Output of a DFT surrogate for materials that may not exist (not first-principles results):

Formula, Symmetry, Theory, Result
Fe3Bi, P63/mmc, ML-r2SCAN, average linear thermal expansivity at room temperature 16.6 ppm/°C
Mg(SH)Cl, P63mc, ML-r2SCAN+rVV10, heat of formation -1.27 eV/atom